Learned estimates of DFT results for possibly hypothetical materials (not calculations).

Crystal & Space group & Method & Width of the hyperbolic frequency range [eV] \\
\hline
lanthanum zinc aluminum silicide LaZn₂AlSi & Imm2, orthorhombic & ML-r2SCAN & 0.00 \\
CeY₂In₆Ga₃ intermetallic & P6₃/mmc, hexagonal & ML-r2SCAN & 0.00 \\
barium silver tin phosphide Ba₂Ag₄SnP₃ & R3̄m, rhombohedral & ML-r²SCAN+rVV10 & 0.01 \\
Ni₃GaRu₂ intermetallic & P4/mmm, tetragonal & ML-r2SCAN & 0.00 \\
VNi₉In₂ intermetallic & P4/mmm, tetragonal & ML-r2SCAN & 0.00 \\
Tb2GeSi6 & Pbam & ML-r2SCAN & 0.00 \\
ScMgRhAg₃ intermetallic & Pmma, orthorhombic & ML-r2SCAN & 0.00 \\
W₂Pd₃Pt₄ intermetallic & C2/m, monoclinic & ML-r2SCAN & 0.00 \\